About these data: all values are estimated by a machine-learned model of the named method and are neither calculated nor measured. Some random noise has been added.

[ML-estimated HSE] The attachment energy (one extra neutral interstitial joining a neutral cluster, positive if bound) for the defect in diamond cubic silicon (Fd-3m) made by adding a single vanadium interstitial to a vacancy with one Mg on neighbouring lattice sites is 2.6 eV.
The entry for a defect pair of substitutional Te on the O site and substitutional Sb on the Mg site in magnesium oxide records the ML-estimated HSE association energy (neutral defects, positive if bound) as about 0.3 eV.
Going by ML-estimated r²SCAN, the segregation energy for In at a site normally held by Si at the interface of Si3Ge(001) with an overlayer of amorphous HfO2 (remark: an idealized interface; a learned potential made the glass) should be -0.2 eV.
Within the ML-estimated HSE approximation, the E_b (positive means attraction) for neutral defects for an Ag–O defect pair (Ag_Si–O_Si) in silicon-I takes the value 2.38 eV.
[ML-estimated r²SCAN] The energy of segregation (dopant at the optimal interface site minus dopant in the semiconductor) for a substitutional Sb atom at the boundary between Si(100) and a film of Ni2Ga3 (remark: an idealized interface) is about -0.4 eV.
The ML-estimated HSE data give the binding energy (positive if they attract) (between neutral defects) for lithium in an interstitial position paired with platinum in an interstitial position (Li_{i}–Pt_{i}) in diamond-cubic germanium (#227) as about 1.2 eV.
At the ML-estimated r²SCAN level, the interface segregation energy for a substitutional Sb atom at the interface between Au5Sn and SiGe(110) (remark: an idealized interface) is -1.1 eV.
The ML-estimated HSE data give the binding energy Eb (positive if bound) for neutral pair from neutral constituents for the Br–Cr complex (Br_O–Cr_i) in cuprite (Cu2O) as 0.7 eV.
Using ML-estimated r²SCAN, we find that the energy of segregation (dopant at the optimal interface site minus dopant in the semiconductor) for amorphous Zr0.6Tm0.4O1.54N0.17 on Si(100) with a single Sb atom replacing Si at the interface (remark: an idealized interface; a learned potential made the glass) is -0.79 eV.
Checked the ML-estimated HSE binding energy (positive if they attract) (between neutral defects) for Li on Si's site next to Ta on Si's site in diamond cubic Si (Fd-3m) and got 3.31 eV.
ML-estimated r²SCAN predicts the interfacial segregation energy for one Zn atom in place of a host Si atom at the boundary between Si(110) and a film of ZrSi (remark: an idealized interface) to be -2.4 eV.
